Source of all values: a machine-learned model estimating the named method's output, not calculations or measurements. Some random noise has been added.

[ML-estimated r2SCAN meta-GGA] The energy of segregation (dopant at the optimal interface site minus dopant in the semiconductor) for ZrNi2Si2 on Si (001) with sulfur on the Si sublattice at the interface (remark: an idealized interface) is -2.25 eV.
Applied to chromium at an interstitial site in the interfacial region of Er5Si3/Si (001) (remark: an idealized interface), ML-estimated r2SCAN meta-GGA gives the segregation energy (minimum dopant energy over interface sites minus its energy within the semiconductor) as -1.89 eV.
Modelling a substitutional antimony atom at the Ge (110) face beneath a layer of Co (remark: an idealized interface) with ML-estimated r2SCAN meta-GGA, one finds that the interfacial dopant segregation energy is -1.3 eV.
Our ML-estimated r2SCAN meta-GGA estimate of the bulk-to-interface segregation energy for a substitutional boron atom sitting between the AuGa film and the SiGe (001) surface (remark: an idealized interface) is -0.2 eV.
As for substitutional phosphorus on the Si site at the SiGe (001) face beneath a layer of Mo2C (remark: an idealized interface), the best-site segregation energy (interface minus semiconductor interior) with ML-estimated r2SCAN meta-GGA comes out at -1.36 eV.
